Rough figures, taken from calculations and perturbed at random

Crystal & Symmetry & System & Theory & Remark & Result \\
\hline
low quartz (SiO$_{2}$) & - & As at the Si position (AsSi) & approximate HSE & - & charge-state transition level (-1/+1) under the CBM 2.83 eV \\
monoclinic HfO2 & P21/c & Lu on Hf's site next to Nb on Hf's site & approximate HSE & - & charge-state transition level (0/+1) under the CBM 5.57 eV \\
α-GaN & - & Li–Mn complex (LiGa–MnGa) & approximate HSE & - & charge-state transition level (-2/-1) under the CBM 0.69 eV \\
2H-MoS$_{2}$ & - & Cl–Cl complex (ClS–ClS) & approximate HSE & - & charge-state transition level (0/+1) under the CBM 0.56 eV \\
HfZrO4 & Pc & Al on Zr's site next to a vacancy of O, an ordered alloy & approximate HSE & - & charge-state transition level (0/+1) under the CBM 1.29 eV \\
monoclinic ZrO$_{2}$ & - & Cl–H complex (Cl$_{O}$–H$_{i}$) & approximate HSE & - & charge-state transition level (-1/0) under the CBM 0.2 eV \\
diamond-cubic Ge & - & S–Si complex (SGe–SiGe) & approximate HSE & - & charge-state transition level (+1/+2) under the CBM 0.46 eV \\
zinc-blende GaAs & - & Ga vacancy (VGa) & approximate HSE & v_Ga can rearrange into a lower defect & charge-state transition level (-1/0) under the CBM 0.97 eV \\
4H-SiC & P6$_{3}$mc, #186 & Al–Be complex (AlSi–BeSi) & approximate HSE & - & charge-state transition level (-3/-2) under the CBM 1.93 eV \\
cubic InP & F-43m, #216 & Cd–Cd complex (CdIn–CdIn) & approximate HSE & - & charge-state transition level (-2/-1) under the CBM 0.86 eV \\
alpha-Al$_{2}$O$_{3}$ & R-3c, #167 & C–N complex (CO–NO) & approximate HSE & - & charge-state transition level (0/+1) under the CBM 4.29 eV \\
cubic Y$_{2}$O$_{3}$ & - & Si–O complex (Si$_{Y}$–O$_{i}$) & approximate HSE & - & charge-state transition level (-1/+1) under the CBM 3.91 eV \\